Learned estimates of DFT results for materials that may not exist.

Within ML-r2SCAN+rVV10, the (11-2) surface of Cd5Co10Si3As2P4 in Cm is found to have a surface energy σ of 1.41 J m-2.